Neural-network predictions for materials that may not exist (not calculations):

We ran ML-r2SCAN+rVV10 on a learned potential's paths on Y vacancy migration in Y4Se3 [R-3m, rhombohedral] (path: the easiest) and found that its migration energy barrier is 1.40 eV. We ran ML-DFT-HSE06 on GaTi4Se8 [R-3m] and found that its estimated band gap is 0.00 eV. When anti-CdI2-type Ta2C (0001) covered by CuZn (110) is calculated with ML-r2SCAN+rVV10 (remark: this method failed a lab check), the interface separation energy is 4.19 J/m². When Au migration by the vacancy mechanism in Ba14Sb2Rh3Au [P3121] (path: the easiest) is calculated with ML-r2SCAN on a learned potential's paths, the migration energy barrier is 1.71 eV. When the RuAl (110)–SnS2 monolayer interface is calculated with ML-r2SCAN+rVV10, the unrelaxed W_sep is 5.86 J/m². We ran ML-DFT-r2SCAN on CuAl3 [P6_3/mmc, hexagonal] and found that its orientation-averaged linear expansion coefficient α(300 K) is 16.6 ppm/K. We ran ML-r2SCAN+D4 on an Al2AsSe(113) slab [P4/mmm, tetragonal] and found that its surface energy is 0.45 J/m². When MgIn2Ge4 [Cmmm, orthorhombic] is calculated with ML-DFT-r2SCAN, the Drude plasma energy ħΩ_p is 5.67 eV. When the largely disordered ZnZr–a-Al2O3 interface is calculated with ML-DFT-r2SCAN (remark: a learned potential made the glass; this method failed a lab check), the EWF is 3.69 eV. We ran ML-DFT-r2SCAN on C12H28O4P2S4 [P-1, triclinic] (calculated at 300 K) and found that its κL (isotopically pure) is 1.36 W/(m·K). We ran ML-r2SCAN+rVV10 on the tetragonal CuAlS2 (110)/orthorhombic RuAl2 (111) interface (remark: this method failed a lab check) and found that its work of separation per unit area is 1.35 J/m². When a CsNaSeF6(2-1-12) slab [P312, trigonal] is calculated with ML-DFT-r2SCAN, the surface energy is 0.17 J/m².